Estimates, from a fitted model

# ML-estimated energy gap [eV]; ML-estimated Young's modulus [gigapascals]; ML-estimated highest optical mode frequency [cm⁻¹]; ML-estimated zero-frequency dielectric constant; ML-estimated thermal conductivity [W/m·K]
Na0.9K0.1F is 10.74 67 298 5.3 7.2
Ge0.47Sn0.53O2 is 3.96 291 849 13.6 38.1
Nd4ZrB4I2Br5 is 0.93 51 709 10.7 2.50
TeS is 1.38 32.5 316 18.6 1.91
Zr1.86Cu0.75K0.25S4 is 1.14 76 395 19.1 1.59
Cs3SiN3O8 is 4.12 24.1 1347 5.2 0.96
NaTe is 1.14 21.9 191 11.5 0.98
NaSbTe3 is 0.76 22.2 189 28.4 0.74